Surrogate-model predictions

| Formula | Theory | Work of separation [J/m²] |
|---|---|---|
| YGe3(010)/hafnium(10-10) | estimated r2SCAN+rVV10 | 3.9 |
| Pnma MoO3(100) on R-3m RbErS2(10-14) | estimated r2SCAN+rVV10 | 0.5 |
| Ti5Si4(001)/tetragonal molybdenum dioxide (100) | estimated r2SCAN+rVV10 | 2.4 |
| cobalt disilicide (111)/Ta2Ni(211) | estimated r2SCAN+rVV10 | 4.7 |